Machine-learning estimates for materials that may not exist (not first-principles results):

With ML-r2SCAN meta-GGA, we obtain for Rb2SeS4 (space group I4/m) a band center of the strongest IR absorption of 332 cm-1.

With ML-r2SCAN meta-GGA, we obtain for the tantalum selenide Ta₂Se₅ (space group #5) a band center of the strongest IR absorption of 176 cm-1.